Estimates, from a fitted model

For each compound: ML-estimated energy gap [electron-volts]; ML-estimated elastic modulus [GPa]; ML-estimated Debye temperature [K]
SrZnAs2O7 (P2_1/c) | 4.51 89 369
FeSb3P4 | 0.30 156 400
Cs0.2Rb1.8Gd4Cu4S9 | 1.97 75 259
Ba0.12Sr0.88Si2 | 0.76 80 366
ZrS1.95Se0.05 | 1.77 63 275
Mn0.2Zn0.8SiN2 | 3.93 261 679
Ni0.98Fe0.02Nb2O6 | 2.72 198 511
GaAgSeS | 2.20 52 221